Learned estimates of DFT results.

triclinic CuMnIrO$_{6}$ [P$\bar{1}$], temp. 300 K / ML-DFT (r2SCAN) / isotopically pure lattice thermal conductivity: 10.3 W/(m K)
Ba3Br10 [Pbca] / ML-r2SCAN+U / formation energy: -1.77 eV per atom